Rough figures, taken from calculations and perturbed at random

Formula	Symmetry	Case	Theory	Remark	Result
sapphire (Al2O3)	-	complex of substitutional La on the Al sublattice and Mg at an Al site	approximate HSE06	-	binding energy for all-neutral constituents 1.16 eV
4H-SiC	-	complex of B occupying one Si site and the N-on-C substitution at nearest-neighbour separation	approximate HSE06	-	binding energy (attraction positive) for B_Si(-1) + N_C(+1) → B_Si–N_C(0) 0.36 eV
diamond cubic Si	Fd-3m	Si monovacancy immediately neighbouring the C_Si substitutional defect	approximate HSE06	-	charge-conserving binding energy for C_Si(0) + v_Si(0) → C_Si–v_Si(0) 0.74 eV
monoclinic HfO2	P21/c	Sr_Hf-Ta_Hf complex	approximate HSE06	the host may rearrange around Sr_Hf–Ta_Hf(+1); the host may rearrange around Sr_Hf(0)	binding energy (positive if they attract) (Sr_Hf(0) + Ta_Hf(+1) → Sr_Hf–Ta_Hf(+1)) -0.05 eV
Hf0.5Zr0.5O2 in hafnia's polar orthorhombic form, with Hf and Zr in alternate (001) planes	-	scandium substituting for hafnium next to an extra, interstitial hydrogen atom	approximate HSE06	-	binding energy of the pair in charge state 0 0.46 eV